Estimates for ideal, clean interfaces

Compound & Theory & Remark & Work of separation [J/m²] \\
\hline
rhombohedral ZnCO$_3$(10$\bar{1}$4)/tetragonal ZrSiO$_4$(110) interface & ML-r²SCAN+rVV10 & - & 0.62 \\
tetragonal SrWO$_4$(001)/TiO$_2$(112) (I4$_1$/amd) interface & ML-r²SCAN+rVV10 & - & 1.33 \\
Sb(0001)/ZrC(110) (rock salt type) & ML-r²SCAN+rVV10 & this method has passed no lab check, and failed one on pairs that react & 1.81 \\
orthorhombic RuB$_2$(100)/orthorhombic FeB(001) interface & ML-r²SCAN+rVV10 & - & 3.43 \\
P42/mnm TaO2(110) on Pbca HfO2(010) & ML-r²SCAN+rVV10 & this method failed a lab check: work of separation & 1.78 \\
cubic FeRh(100)/cubic LuIr$_2$(100) interface & ML-r²SCAN+rVV10 & - & 4.54 \\
R-3m Y2C(10-14) on Fd-3m YPt2(110) & ML-r²SCAN+rVV10 & - & 3.21 \\
Pm-3m TbZn(100) on Fm-3m Xe(100) & ML-r²SCAN+rVV10 & this method failed a lab check: work of separation & 0.36 \\
cubic HfRu(111)/tetragonal CaGeN$_2$(001) interface & ML-r²SCAN+rVV10 & this method failed a lab check: work of separation & 3.55 \\
I41md TaAs(001) on Cmcm Gd3NbO7(010) & ML-r²SCAN+rVV10 & this method failed a lab check: work of separation & 1.43 \\
Pm-3m YB6(110) on R-3m BaGeF6(01-12) & ML-r²SCAN+rVV10 & this method failed a lab check: work of separation & 1.08 \\
cubic TbZn(110)/cubic NbFeSb(110) interface & ML-r²SCAN+rVV10 & this method failed a lab check: work of separation & 2.72 \\
orthorhombic ScGe(010)/orthorhombic HfGeTe$_4$(010) interface & ML-r²SCAN+rVV10 & this method failed a lab check: work of separation & 0.89 \\
rhombohedral MoB$_2$(10$\bar{1}$4)/cubic K(100) interface & ML-r²SCAN+rVV10 & - & 1.2 \\
R-3m CuAlO2(01-12) on F-43m GaSb(110) & ML-r²SCAN+rVV10 & - & 0.59 \\
monoclinic MoTe$_2$(001)/hexagonal Pd$_2$Si(10$\bar{1}$0) interface & ML-r²SCAN+rVV10 & - & 1.38 \\